Estimated by a model fitted to DFT

estimated r2SCAN+rVV10 gives Cu2SnTe3 (121) covered by hexagonal NbN (10-11) a work of separation of 2.3 J/m².